Crystal, Symmetry, System, Method, Remark, Result
GaPt₅Sc₆, "P2/m, monoclinic", -, ML-DFT-r2SCAN, -, rms Fermi velocity ⟨v_F²⟩^(1/2) 5.26 ×10⁵ m/s
ZnTe(110)/Ba₂ZnAs₂(010) junction, -, -, ML-r²SCAN+rVV10, -, minimum interfacial distance 2.46 Å
Ga2HgPd6Au3, P4/mmm, -, ML-DFT-r2SCAN, -, "ħω_p,min 4.69 eV"
O₆P₂Zn, "R3̄, rhombohedral", -, ML-r²SCAN shifted to the HSE06 gap, -, n(E ⊥ c) at 589 nm 1.63
AgCaScTe₃, "P2₁/m, monoclinic", -, ML-r²SCAN + SOC, -, CB spin splitting 0.0 meV
Fe₉Ir₂₀La₁₀Pd₅Ru₆, "Immm, orthorhombic", -, ML-DFT-r2SCAN, -, reflectance at 650 nm 60.9 %
In₂O₃, "Pbcn, orthorhombic", phosphorus-for-oxygen substitution, ML-DFT-HSE06, further charges may be stable, trap depth E_c − E_t (0/1+) 0.17 eV
Co₄Ge₃La₂Mo₅Ta₆, "P4/nmm, tetragonal", -, ML-DFT-r2SCAN, -, "ω_p,max 3.34 eV"
GeHfTa₂, "Cmcm, orthorhombic", -, ML-DFT-r2SCAN, -, average interband ε₂ between 800 and 2500 nm 35.0
Al₂CoTi, "Fm3̄m, cubic", -, ML-DFT-r2SCAN, -, colour parameter L* 73.9
Cu₃Eu₂Ni₂, "C2/m, monoclinic", -, ML-DFT-r2SCAN, -, ratio of absorption cross-section to particle volume for a small sphere suspended in water at wavelengths of 700 to 1350 nm 5.53 μm²/μm³
Ru₂V, "Fd3̄m, cubic", -, ML-DFT-r2SCAN, -, ferromagnetic stabilization energy relative to the lowest competing magnetic order 3 meV per magnetic atom
Se8InGe2, C2/m, -, ML-DFT-r2SCAN, -, ratio of absorption cross-section to particle volume for a small sphere suspended in water at wavelengths of 700 to 1350 nm 3.53 μm²/μm³
B₂C₃Tb₂, "Cmmm, orthorhombic", -, ML-DFT-PBEsol, 4f moments left out, magnetic moment per atom 0.000 μ_B/atom
Ba₃Cu₂Rh₈Sb₆Sr, "P1, triclinic", -, ML-DFT-r2SCAN, -, "resistivity × MFP, worst axis 65 ×10⁻¹⁶ Ω m²"
Zr4GeSe2O14, Pbca, at 300 K, ML-DFT-r2SCAN, -, median free path of the heat carriers 17.8 nm